Compound; Symmetry; System; Theory; Remark; E(+1/0) - E_VBM [eV]
Ga2SbAs; P-4m2, #115; Si_Ga; ML-HSE06 hybrid DFT; further charges may be stable; 0.6
Tl3Ca2USe6; C2/m; Se on Ca's site; ML-r2SCAN+rVV10 with HSE06 band edges; further charges may be stable; 0.3
HfOSe; P4/nmm, #129; V_Se; ML-HSE06 hybrid DFT; further charges may be stable; 1.6
W2SrTeO9; P2_1, #4; Te_Sr; ML-HSE06 hybrid DFT; further charges may be stable; 3.3